- PtCo2Sc6 (Immm, #71): ML-r2SCAN bulk modulus 86 GPa
- Na3YAc2S6 (C2/m): ML-r²SCAN+rVV10 hole mass 1.61 m_e
- Pt6Mg2B(100) slab (P4/mmm, #123): ML-r2SCAN work function 4.82 eV
- cubic CdSe(110) with a rhombohedral MoS2(0001) overlayer: ML-r²SCAN+rVV10 with HSE06 band edges valence offset (film less substrate) 0.42 eV
- solid solution of cobalt in ruthenium at a temperature of 450 K: ML-r2SCAN free energy of segregation to grain boundaries -0.33 eV
- CdCs4Sb2Cl12 (Aem2, #39): ML-r²SCAN+rVV10 hole mass 1.25 m_e
- chalcopyrite MgGeAs2(001)/cubic KBr(100): ML-r²SCAN+rVV10 (remark: this method failed a lab check) work of separation 0.26 J/m²
- BeCaSi2As4(130) slab (I-4, #82): ML-RPBE adsorption energy of C by RPBE 3.30 eV
- ZrZn4Ga2Fe9 (Fm-3m): ML-r2SCAN phonon-limited resistivity at 300 K 47 μΩ cm
- glassy As30Sb26Si20Ga24: ML-r²SCAN+D3 (remark: a learned potential made the glass) formation energy -0.20 eV/atom
- Ir3Ni6NbTi2 (Pmmn, #59): ML-r²SCAN+rVV10 formation energy -0.50 eV per atom
- MgSiSb2(114) slab (I-42d, #122): ML-r²SCAN+rVV10 surface energy 0.70 J/m²